Machine-learning estimates, not calculations

estimated r2SCAN meta-GGA predicts that Pd_i migration in β-Ga2O3 (+1 charge state) has a migration barrier of 0.3 eV.
estimated r2SCAN meta-GGA gives Ga_i migration in rhombohedral LiTaO3 (+3 charge state) a migration barrier of 1.98 eV.
estimated r2SCAN meta-GGA predicts that vacancy-mediated tantalum diffusion on the gold sublattice in Au has a migration barrier of 1.05 eV.
ML-estimated HSE06 hybrid DFT predicts that Si_i migration in corundum Al2O3 (-2 charge state) has a migration barrier of 1.86 eV.
estimated r2SCAN meta-GGA predicts that interstitial vanadium diffusion in anatase TiO2 (+2 charge state) has a migration barrier of 1.2 eV.
ML-estimated HSE06 hybrid DFT gives Ge_i migration in MgO (+4 charge state) a migration barrier of 2.68 eV.
ML-predicted r2SCAN meta-GGA gives vacancy-mediated rhenium diffusion on the nitrogen sublattice in TiN a migration barrier of 3.83 eV.
surrogate HSE06 hybrid DFT gives Se_i migration in α-quartz SiO2 (-2 charge state) a migration barrier of 0.64 eV.
surrogate r2SCAN meta-GGA gives Mn migration by the vacancy mechanism in InP (F-43m) (zinc-blende, on In's site, paired with a vacancy of In, charge +1) a migration barrier of 2.13 eV.
estimated r2SCAN meta-GGA gives Ge_i migration in ZnTe (+2 charge state) a migration barrier of 0.9 eV.
estimated r2SCAN meta-GGA predicts that Mo_i migration in fluorite-type CaF2 (+3 charge state) has a migration barrier of 2.73 eV.
surrogate HSE06 hybrid DFT predicts that Y_i migration in monoclinic HfO2 (+3 charge state) has a migration barrier of 2.39 eV.
ML-predicted HSE06 hybrid DFT predicts that Br_i migration in ZnSe (-1 charge state) has a migration barrier of 0.93 eV.
ML-estimated HSE06 hybrid DFT gives vacancy-mediated phosphorus diffusion on the oxygen sublattice in wurtzite BeO (-1 charge state) a migration barrier of 5.17 eV.
ML-estimated r2SCAN meta-GGA predicts that vacancy-mediated arsenic diffusion on the carbon sublattice in 4H-SiC (-1 charge state) has a migration barrier of 3.94 eV.
surrogate r2SCAN meta-GGA gives Ni_i migration in Si (+1 charge state) a migration barrier of 0.23 eV.
ML-HSE06 hybrid DFT gives Br migration by the interstitial mechanism in La2O3 (P-3m1) (hexagonal, charge -1) a migration barrier of 0.93 eV.
estimated r2SCAN meta-GGA predicts that vacancy-mediated indium diffusion on the nitrogen sublattice in WC-type TaN has a migration barrier of 5.09 eV.
estimated r2SCAN meta-GGA predicts that F_i migration in fluorite-type NiSi2 has a migration barrier of 0.74 eV.
ML-estimated r2SCAN meta-GGA predicts that Si migration by the vacancy mechanism in ZrO2 (P21/c) (monoclinic, on O's site, paired with a vacancy of O, charge +2) has a migration barrier of 2.51 eV.
estimated HSE06 hybrid DFT predicts that vacancy-mediated tellurium diffusion on the oxygen sublattice in garnet Y3Al5O12 (+2 charge state) has a migration barrier of 3.08 eV.
ML-predicted r2SCAN meta-GGA gives Te_i migration in β-Si3N4 (+2 charge state) a migration barrier of 0.25 eV.
ML-estimated HSE06 hybrid DFT predicts that S_i migration in GaSb (neutral) has a migration barrier of 0.91 eV.
estimated HSE06 hybrid DFT predicts that Ge migration by the interstitial mechanism in CdTe (F-43m) (zinc-blende, charge +1) has a migration barrier of 0.66 eV.